formula	functional	interface energy [J/m²]
4H-SiC (0001) with a Mo$_3$Si overlayer	ML-r²SCAN	2.24
CdS (000$\bar{1}$) with a ZrRu$_2$ overlayer	ML-r²SCAN	-0.32
SiGe (110) with a V$_3$Si overlayer	ML-r²SCAN	0.96
Ga$_2$AsSb (110) with a Gd overlayer	ML-r²SCAN	-3.16